Estimated by a model fitted to DFT

PtCoO2 (0001) (R-3m)/CoCr2O4 (111) (Fd-3m) was studied in ML-predicted r²SCAN+rVV10 (remark: this method failed a lab check: work of separation), where its ideal work of separation equals 2.3 J m-2. Within ML-predicted r²SCAN+rVV10, YSe (100) (Fm-3m)/SrS2 (112) (I4/mcm) (remark: this method failed a lab check: work of separation) is found to have an ideal work of separation of 1.1 J m-2. Within ML-predicted r²SCAN+rVV10, SrSn (111) (Cmcm)/W (100) (Im-3m) is found to have an ideal work of separation of 2.5 J m-2. Rh (110) (Fm-3m)/Cu (100) (Fm-3m) was studied in ML-predicted r²SCAN+rVV10, where its ideal work of separation equals 3.7 J m-2. Ba3P4 (110) (Fdd2)/RbLaO2 (0001) (R-3m) was studied in ML-predicted r²SCAN+rVV10, where its ideal work of separation equals 0.6 J m-2. Fe3C (010) (Pnma)/CuGaSe2 (101) (I-42d) was studied in ML-predicted r²SCAN+rVV10 (remark: this method failed a lab check: work of separation), where its ideal work of separation equals 2.2 J m-2. Within ML-predicted r²SCAN+rVV10, AlN (0001)B (P6_3mc)/SiC (111)B (F-43m) is found to have an ideal work of separation of 3.9 J m-2. YPt2 (111) (Fd-3m)/Pd3Sn (100) (Pm-3m) was studied in ML-predicted r²SCAN+rVV10, where its ideal work of separation equals 3.9 J m-2. P63/mmc LiO(0001) on R3m MoS2(0001) was studied in ML-predicted r²SCAN+rVV10, where its ideal work of separation equals 0.4 J m-2. Within ML-predicted r²SCAN+rVV10, Fm-3m Cu(110) on Pbcn W2C(010) is found to have an ideal work of separation of 3.7 J m-2. SrSn (010) (Cmcm)/Al (100) (Fm-3m) was studied in ML-predicted r²SCAN+rVV10, where its ideal work of separation equals 1 J m-2. Within ML-predicted r²SCAN+rVV10, LuS (100) (Fm-3m)/Ti8C5 (01-12) (R-3m) is found to have an ideal work of separation of 1.7 J m-2. Within ML-predicted r²SCAN+rVV10, NaBr (100) (Fm-3m)/SrHCl (001) (P4/nmm) is found to have an ideal work of separation of 0.5 J m-2. Fm-3m Pt(110) on C2/m Sr2Ru3O10(100) was studied in ML-predicted r²SCAN+rVV10, where its ideal work of separation equals 1.9 J m-2. Within ML-predicted r²SCAN+rVV10, Fd-3m LaPt2(111) on R-3m Sb2Te3(0001) (remark: this method failed a lab check: work of separation) is found to have an ideal work of separation of 1.5 J m-2. Within ML-predicted r²SCAN+rVV10, Pm-3m NiAl(110) on Aea2 Si2CN4(100) (remark: this method failed a lab check: work of separation) is found to have an ideal work of separation of 1.3 J m-2. Ni3Si (100) (Pm-3m)/ZnCO3 (10-14) (R-3c) was studied in ML-predicted r²SCAN+rVV10 (remark: this method failed a lab check: work of separation), where its ideal work of separation equals 0.9 J m-2. Pa-3 MgSe2(110) on P42/mnm MgF2(110) was studied in ML-predicted r²SCAN+rVV10, where its ideal work of separation equals 1.1 J m-2. Fm-3m ThN(111) on Imma Ca3GeO(121) was studied in ML-predicted r²SCAN+rVV10 (remark: this method failed a lab check: work of separation), where its ideal work of separation equals 1.2 J m-2. Within ML-predicted r²SCAN+rVV10, KI (110) (Fm-3m)/LiZnP (110) (F-43m) is found to have an ideal work of separation of 0.4 J m-2. CuAl (001) (C2/m)/PrPt2 (100) (Fd-3m) was studied in ML-predicted r²SCAN+rVV10, where its ideal work of separation equals 3.4 J m-2. C2/m TaTe2(20-1) on F-43m TbNiSb(110) was studied in ML-predicted r²SCAN+rVV10 (remark: this method failed a lab check: work of separation), where its ideal work of separation equals 1 J m-2. Within ML-predicted r²SCAN+rVV10, Fm-3m Co(100) on Pnma Ba3GeO(010) (remark: this method failed a lab check: work of separation) is found to have an ideal work of separation of 0.9 J m-2. CaZn2P2 (0001) (P-3m1)/PtS2 (0001) (P-3m1) was studied in ML-predicted r²SCAN+rVV10, where its ideal work of separation equals 0.4 J m-2. the Ta (110)/C49-type TiSi2 (111) interface was studied in ML-predicted r²SCAN+rVV10 (remark: this method has passed no lab check, and failed one on pairs that react), where its ideal work of separation equals 3.9 J m-2. Within ML-predicted r²SCAN+rVV10, Ni3Sn4 (20-1) (C2/m)/V2O5 (001) (P2_1/m) (remark: this method failed a lab check: work of separation) is found to have an ideal work of separation of 1 J m-2. TaAs (001) (I4_1md)/ZnSnSb2 (100) (I-42d) was studied in ML-predicted r²SCAN+rVV10 (remark: this method failed a lab check: work of separation), where its ideal work of separation equals 2 J m-2. P4/mmm PdHg(110) on Fm-3m CoSi2(111) was studied in ML-predicted r²SCAN+rVV10, where its ideal work of separation equals 2.2 J m-2. Within ML-predicted r²SCAN+rVV10, RbTbSe2 (10-11) (R-3m)/La2O2Te (102) (I4/mmm) is found to have an ideal work of separation of 0.7 J m-2. P21/c Ca3WO6(10-1) on Pnnm InS(100) was studied in ML-predicted r²SCAN+rVV10, where its ideal work of separation equals 0.6 J m-2. Within ML-predicted r²SCAN+rVV10, Pt (111) (Fm-3m)/HfMo2 (100) (Fd-3m) is found to have an ideal work of separation of 5.8 J m-2. In (001) (I4/mmm)/Pt2Ge (10-11) (P-62m) was studied in ML-predicted r²SCAN+rVV10, where its ideal work of separation equals 2.6 J m-2.